Rough figures, taken from calculations and perturbed at random

| formula | space group | system | theory | remark | result |
|---|---|---|---|---|---|
| ordered Hf0.5Zr0.5O2 | Pc, monoclinic | Ga_Hf–Y_Zr pair, atomically ordered alloy | approximate HSE06 | Ga_Hf–Y_Zr(-4) can rearrange into a lower defect; some electrons of Ga_Hf–Y_Zr(-4) may be the host's own; the host may rearrange around Ga_Hf–Y_Zr(-4); some electrons of Ga_Hf(-3) may be the host's own; the host may rearrange around Ga_Hf(-3) | binding energy of the complex for Fermi level at the conduction band minimum (isolated defects minus complex) -0.41 eV |
| o-HfO2 | Pca21, orthorhombic | Sc_Hf–H_i pair | approximate HSE06 | - | binding energy of the complex for (Sc_Hf-H_i) (q = -2) from Sc_Hf (q = -1) + H_i (q = -1) (isolated defects minus complex) 0.03 eV |
| 4H-CSi | P63mc, hexagonal | O_C–O_i pair | approximate HSE06 | - | binding energy of the complex for neutral pair from neutral constituents (isolated defects minus complex) 4.42 eV |
| wurtzite GaN | P63mc | B on Ga's site next to Mn on Ga's site | approximate HSE06 | - | binding energy of the complex for (B_Ga-Mn_Ga) (q = -1) from B_Ga (q = 0) + Mn_Ga (q = -1) (isolated defects minus complex) 0.34 eV |